Neural-network predictions:

SrMg₂O₃ (Pmm2) by ML-r2SCAN meta-GGA -> estimated energy band gap 3.1 eV
Fm-3m Cs2ZrCl6(111) on Fm-3m SrF2(111) by ML-r2SCAN+rVV10 with HSE06 band edges -> valence band offset Ev(Cs₂ZrCl₆) − Ev(SrF₂) 1.5 eV